Estimates for ideal, clean interfaces

| Crystal | Theory | Remark | Ideal work of separation [J/m^2] |
|---|---|---|---|
| cubic BeS(110) with a cubic LiBr(110) overlayer | surrogate r2SCAN+rVV10 | - | 0.31 |
| tetragonal AgAlS2(101) with a cubic Au(110) overlayer | surrogate r2SCAN+rVV10 | this method failed a lab check: work of separation | 1.17 |
| cubic ZnTe(100) with a cubic SrMg(100) overlayer | surrogate r2SCAN+rVV10 | this method failed a lab check: work of separation | 1.5 |
| rhombohedral MgPSe3(0001) with a cubic Bi2Ru2O7(111) overlayer | surrogate r2SCAN+rVV10 | this method failed a lab check: work of separation | 0.64 |
| interface between Al(001) and N-terminated ε-Fe2N-structured Ta2N(−12−11) | surrogate r2SCAN+rVV10 | this method has passed no lab check, and failed one on pairs that react | 2.75 |
| F-43m AlP(111)B on R-3m YOF(01-12) | surrogate r2SCAN+rVV10 | - | 0.84 |
| trigonal MgCl2(0001) with a rhombohedral LaCuO2(11-20) overlayer | surrogate r2SCAN+rVV10 | - | 0.27 |
| cubic Cu15Si4(110) with a hexagonal TaSi2(10-10) overlayer | surrogate r2SCAN+rVV10 | - | 3.76 |
| hexagonal ZrTe(11-20) with a hexagonal AlTi4N3(0001) overlayer | surrogate r2SCAN+rVV10 | - | 2.91 |
| cubic SrCl2(110) with an orthorhombic BiInO3(010) overlayer | surrogate r2SCAN+rVV10 | - | 0.79 |
| rhombohedral NaN3(01-12) with a tetragonal Hf3Si2(100) overlayer | surrogate r2SCAN+rVV10 | this method failed a lab check: work of separation | 1.37 |
| interface between TiN(001) and rhombohedral oxyfluoride-structured YOF(0001) | surrogate r2SCAN+rVV10 | this method failed a lab check: a work of adhesion's change between two substrates | 0.57 |